Crystal; Space group; Functional; Birefringence at long wavelengths
BaMgO8Si2Sr2; P-3m1; ML-r2SCAN shifted to the HSE06 gap; 0.03